SmAcBe2O5(30-1) slab (No. 5), from the bulk band edges by ML-r2SCAN (remark: 4f levels left out) => VBM depth below vacuum 5.79 eV
LiCuNpSe3 (No. 63) by ML-HSE06 => estimated VBM–CBM gap 1.58 eV